ML-r2SCAN gives Rb2FeP2O6 (C2/m, no. 12) a conduction-band effective mass of 18.8 m0.